README: all listed values are machine-learned estimates of what the stated method would give and should not be cited as calculations or measurements. Some random noise has been added.

Going by ML-r2SCAN, the bulk-to-interface segregation energy for the B_i defect at the interface of TiSb on SiGe (001) (remark: an idealized interface) should be -3.4 eV.
Property: bulk-to-interface segregation energy; system: one W atom in an interstitial position at the interface between Sn (white tin) and Si (110) (remark: an idealized interface); ML-r2SCAN value: -0.7 eV.
The value we adopt for the ML-HSE06 binding energy (positive if they attract) (between neutral defects) of interstitial Nb adjacent to interstitial H (Nb_i–H_i) in cubic ZnS is 2.7 eV.
The table lists the ML-r²SCAN+rVV10 relaxed separation work (lower of the values for leaving the impurity on the film or on the substrate) for Ir (111) on TaN (001) (rock salt structure) with C at a dose of 4.2e14 cm^-2 where the two meet (remark: this method has passed no lab check, and failed one on pairs that react) as 3.82 J/m^2.
For the binding energy (positive if they attract) (between neutral defects) of a Cd–Au defect pair (Cd_Ga–Au_Ga) in monoclinic Ga2O3, ML-HSE06 yields 0.5 eV.
According to ML-HSE06, the complex binding energy for neutral defects (energy released on pairing) for the zirconium–vacancy complex (Zr_{Ge}–V_{Ge}) in rutile germanium(IV) oxide (#136) equals 0.2 eV.
At the ML-HSE06 level, the pairing energy for neutral defects (isolated defects minus complex) for a P–Pd defect pair (PSi–PdSi) in zinc-blende GeSi (ordered alloy structure) is 1.59 eV.
[ML-r2SCAN] The interface segregation energy (lowest-energy interface site minus semiconductor bulk site) for an interstitial Mn atom in the interfacial region of NbNi3 (relaxed from COD 1522733)/Si (001) (remark: an idealized interface) is -1.9 eV.
For reference, the ML-HSE06 pair binding energy (positive means attraction) for neutral pair from neutral constituents for a Zr substitutional on Y next to a Si substitutional on O in C-type Y2O3 is 2.79 eV.
